## Y6CrBi2 (#189)
ML-r²SCAN+rVV10 results
predicted energy band gap: 0.0 eV

## β-Al0.25In0.25Ga1.5O3/β-In0.25Ga1.75O3, coherently strained to (−201)-oriented β-Al0.75In0.5Ga0.75O3
an ML model of a dielectric-dependent hybrid+SOC results
remark: this method failed a lab check
valence band offset Ev(β-Al0.25In0.25Ga1.5O3) − Ev(β-In0.25Ga1.75O3): 0.0 eV

## glassy N0.54Nb0.39H0.07 (density 2.849 g/cm³)
ML-r²SCAN+rVV10 results
remark: a learned potential made the glass
per-atom formation energy: -0.8 eV atom⁻¹

## Al2In2Ga2O9 (P-3c1), (10-14) surface
ML-PBEsol results
E_surf: 1.4 J/m2

## IrSn/O-terminated diamond(100)
ML-r²SCAN with HSE06 band edges results
remark: this method failed a lab check
n-type Schottky barrier height: 3.2 eV

## Mg(0001)–delafossite-structured CuAlO2(01−12) interface
ML-r²SCAN+rVV10 results
remark: this method failed a lab check
separation work: 1.0 J/m2

## Ti6NbMo2 (#164)
ML-r2SCAN results
formation energy: 0.0 eV atom⁻¹

## glassy Si0.81Al0.14Zr0.05Ox
ML-r²SCAN+rVV10 results
remark: a learned potential made the glass
modulus of elasticity in tension: 70 GPa

## LaGa0.75Sc0.25O3/PbTiO3, coherently strained to (001)-oriented KTaO3
an ML model of a dielectric-dependent hybrid+SOC results
remark: this method failed a lab check
valence band offset Ev(LaGa0.75Sc0.25O3) − Ev(PbTiO3): -1.1 eV

## film of tetragonal Ni2B(110) on hexagonal WC(11-20)
ML-r²SCAN+rVV10 results
remark: this method failed a lab check
ideal work of separation (W_sep): 5.1 J/m2

## PaHTeS (#160)
ML-HSE06 results
predicted energy band gap: 1.7 eV

## Na3PdRh3S8 (#166), Pd on the S site (PdS), in the growth that favours it most
ML-r²SCAN+rVV10 with HSE06 band edges results
remark: further charges may be stable
defect formation energy with EF halfway between the VBM and CBM: 1.6 eV

## Sc2Al24InO5 (001) (#139)
ML-r2SCAN results
E_surf: 0.6 J/m2

## ZnY2S4 (I-4), (110) surface, from the bulk band edges
ML-r2SCAN results
valence band maximum below the vacuum level: 6.2 eV

## CuIrO4 (110) (#65)
ML-r2SCAN results
E_vac − EF: 6.8 eV

## YPd3Zn2 (#191)
ML-r2SCAN results
ħω_p: 5.3 eV